crystal & theory & remark & φBn [eV] \\
\hline
NbPt2 on Si(110) & ML-r2SCAN with HSE06 band edges & this method failed a lab check & 0.66 \\
Fe₃Si/Si (001), with Te segregation & ML-r2SCAN with HSE06 band edges & this method failed a lab check & 0.40 \\
ScNiSi on β-Ga2O3(100) & ML-r2SCAN with HSE06 band edges & this method failed a lab check & 0.07 \\
LaPd₅/Si (110) & ML-r2SCAN with HSE06 band edges & this method failed a lab check & 0.62 \\